A fitted model's guesses for materials that may not exist:

| Compound | Method | Remark | Conduction-band edge of the second layer above that of the first layer [eV] |
|---|---|---|---|
| Al0.875Ga0.125Sb/Hg0.5Cd0.5Te interface, coherently strained to (001)-oriented CdTe | ML-HSE06 with spin–orbit coupling | this method failed a lab check | -0.8 |